Zr (space group P63/mmc, #194), dilute Ti impurity by ML-DFT-r2SCAN → solution enthalpy referenced to the pure solute element 0.26 eV